# Properties predicted by machine learning for materials that may not exist (not calculations)

ML-r2SCAN with HSE06 band edges gives a VH2/BeTe(110) Schottky contact (remark: this method failed a lab check) a barrier height ΦBn of 1.62 eV.
ML-r2SCAN with HSE06's shift predicts that amorphous Ti78Co22 oxynitride with 39% N (remark: a learned potential made the glass; this method failed a lab check) has an estimated E_Tauc of 2.98 eV.
ML-r2SCAN+rVV10 with HSE06 band edges predicts that Ga on Ge's site in GeS2 (I41/acd) (remark: further charges may be stable) has a trap level Et − Ev (-/0) of 0.92 eV.
ML-HSE06, on the structure from r2SCAN predicts that MoZnO3 (Amm2) has an ε∞ (HSE06) of 5.89.
ML-r2SCAN+rVV10 predicts that the interface between Fe(110) and Sr-terminated SrHfO3(101) (remark: this method failed a lab check) has a W_sep of 1.35 J/m².
ML-r2SCAN+rVV10 predicts that MgPuLiKO6 (Fm-3m) has a B0 of 96 GPa.
ML-HSEsol predicts that TaZrBi2SmO9 (P21) (remark: without LO-TO splitting) has a top zone-centre optical mode of 855 cm-1.
ML-r2SCAN+rVV10 gives amorphous Al60Mg19Ti15La6 oxide (remark: a learned potential made the glass) an energy of formation ΔEf of -3.24 eV atom⁻¹.